# Output of a DFT surrogate for known or invented materials (not simulated directly)

ML-r²SCAN with HSE06 band edges run on orthorhombic GeLi4O4 (space group Cmcm, orthorhombic), point defect Al_Ge, in the growth that favours it most (remark: further charges may be stable) finished: ΔHf (EF = E_VBM + Eg/2) = -0.01 eV
ML-r²SCAN+rVV10 run on amorphous 75PbO·18WO3·7SiO2 (remark: a learned potential made the glass) finished: density = 7.74 g cm⁻³
ML-PBEsol run on monoclinic Bi7H2Ta(101) (space group C2/m, monoclinic) finished: surface energy per unit area = 0.27 J m⁻²
ML-r2SCAN run on monoclinic Mo3O2Se4 (space group P2/m, monoclinic), at 300 K finished: lattice thermal conductivity without isotope scattering = 35 W/mK
ML-r²SCAN+rVV10 run on triclinic C14H14Br2O2Se (space group P-1, triclinic) finished: effective mass of holes = 6.6 m0
ML-r2SCAN run on tetragonal La5PdSi4 (space group P4/mmm, tetragonal) finished: estimated Eg = 0.00 eV
ML-r²SCAN+rVV10 run on amorphous Zr0.66Hf0.2La0.14O0.276N1.103 (remark: a learned potential made the glass) finished: elastic modulus (E) = 138 GPa
ML-r²SCAN+rVV10 run on Be6Te5S (space group P-1), (10-1) surface finished: VBM depth below vacuum = 5.63 eV